Machine-learning estimates, not calculations

Crystal; Theory; Remark; Result
K(110) on YPO4(100) (zircon structure); ML-r²SCAN+rVV10; this method failed a lab check: a work of adhesion's change between two substrates; separation work 0.6 J m-2
Au(001) on N-ended Ta2N(0001) (ε-Fe2N structure); ML-r²SCAN+rVV10; this method has passed no lab check, and failed one on pairs that react; separation work 1.53 J m-2
P63/mcm Zr5Al3C(10-11) on I-4 Ni3P(100); ML-r²SCAN+rVV10; -; ideal work of separation (W_sep) 3.99 J m-2
tetragonal Nb4O5(201) on top of cubic Cs2TeBr6(111); ML-r²SCAN+rVV10; this method failed a lab check: work of separation; ideal work of separation (W_sep) 0.87 J m-2